Estimates for ideal, clean interfaces

SiC(10−10) (4H structure)–Rh(111) interface / ML-estimated r2SCAN+rVV10 (remark: this method failed its lab check) / work of separation: 3.79 J/m²
MoSe2(0001)/LaRhO3(110) interface / ML-estimated r2SCAN+rVV10 / work of separation: 0.75 J/m²
HfSi(001)/InVO4(010) interface / ML-estimated r2SCAN+rVV10 (remark: this method failed a lab check: work of separation) / work of separation: 1.85 J/m²
ZnAl2Te4(100)/CuCl(100) interface / ML-estimated r2SCAN+rVV10 / work of separation: 1.01 J/m²
ZrS(001)/Th(111) interface / ML-estimated r2SCAN+rVV10 / work of separation: 1.57 J/m²
TiN(100)/RuTe2(100) interface / ML-estimated r2SCAN+rVV10 (remark: this method failed a lab check: work of separation) / work of separation: 0.81 J/m²
KTaO3(110) (cubic perovskite type)–Y(0001) interface / ML-estimated r2SCAN+rVV10 (remark: this method failed a lab check: a work of adhesion's change between two substrates) / work of separation: 2.37 J/m²
HfRu(110)/Mg3Sb2(10-11) interface / ML-estimated r2SCAN+rVV10 (remark: this method failed a lab check: work of separation) / work of separation: 1.89 J/m²
Fm-3m Pt(110) on R-3m Ba3As2O8(0001) / ML-estimated r2SCAN+rVV10 (remark: this method failed a lab check: work of separation) / work of separation: 0.75 J/m²
Pt2Ge(10-10)/V(110) interface / ML-estimated r2SCAN+rVV10 / work of separation: 5.03 J/m²
TiAl3(112)/ZrRh3(110) interface / ML-estimated r2SCAN+rVV10 / work of separation: 4.7 J/m²
LaGa2(10-12)/InGaSb2(001) [zincblende (100)] interface / ML-estimated r2SCAN+rVV10 (remark: this method failed a lab check: work of separation) / work of separation: 1.96 J/m²
HfSiS(001)/KErTe2(10-11) interface / ML-estimated r2SCAN+rVV10 (remark: this method failed a lab check: work of separation) / work of separation: 0.21 J/m²
Tb(0001)/Ta(111) interface / ML-estimated r2SCAN+rVV10 / work of separation: 3.56 J/m²
I4/mmm TiGa3(101) on P-6m2 WC(11-20) / ML-estimated r2SCAN+rVV10 / work of separation: 3.72 J/m²
LiPb(11-20)/TlInTe2(110) interface / ML-estimated r2SCAN+rVV10 (remark: this method failed a lab check: work of separation) / work of separation: 0.71 J/m²
F-43m InSb(110) on R-3 TiNb3O6(10-11) / ML-estimated r2SCAN+rVV10 / work of separation: 0.49 J/m²
Au(001) on Y2Si2O7(111) (thortveitite structure) / ML-estimated r2SCAN+rVV10 (remark: this method failed a lab check: a work of adhesion's change between two substrates) / work of separation: 0.68 J/m²
P63/mmc Tm(0001) on R-3 ScCl3(0001) / ML-estimated r2SCAN+rVV10 (remark: this method failed a lab check: work of separation) / work of separation: 0.88 J/m²
Nb2C(01−12) (anti-CdI2 type)–Cu(111) interface / ML-estimated r2SCAN+rVV10 (remark: this method has passed no lab check, and failed one on pairs that react) / work of separation: 3.13 J/m²
P63/mcm Hf5Ge3(10-11) on R-3m RbSmO2(10-14) / ML-estimated r2SCAN+rVV10 (remark: this method failed a lab check: work of separation) / work of separation: 1.42 J/m²
P63/mmc CuS(0001) on I4/mmm Bi2O2Se(101) / ML-estimated r2SCAN+rVV10 (remark: this method failed a lab check: work of separation) / work of separation: 0.67 J/m²
HfMo2(110)/Pd5B2(100) interface / ML-estimated r2SCAN+rVV10 / work of separation: 4.23 J/m²
TaN(10-10) (P-6m2)/ScNiBi(110) interface / ML-estimated r2SCAN+rVV10 (remark: this method failed a lab check: work of separation) / work of separation: 1.44 J/m²
NbSi2(0001)/YB12(111) interface / ML-estimated r2SCAN+rVV10 / work of separation: 4.4 J/m²
Pm-3m TiIr3(100) on Pm-3m LaPd3(100) / ML-estimated r2SCAN+rVV10 / work of separation: 4.51 J/m²
Pd5B2(100)/Zr(0001) interface / ML-estimated r2SCAN+rVV10 / work of separation: 4.15 J/m²
BiGaO3(001)/Bi2SiO5(100) interface / ML-estimated r2SCAN+rVV10 / work of separation: 1.71 J/m²
VNi3(112)/YPt3(111) interface / ML-estimated r2SCAN+rVV10 / work of separation: 4.06 J/m²
Nb(110)/Ag3Sn(001) interface / ML-estimated r2SCAN+rVV10 / work of separation: 2.89 J/m²
Cd(0001)/TaSb2(001) interface / ML-estimated r2SCAN+rVV10 / work of separation: 1.74 J/m²
P63/mmc TiSe(10-10) on P6/mmm ThIr5(10-10) / ML-estimated r2SCAN+rVV10 / work of separation: 3.01 J/m²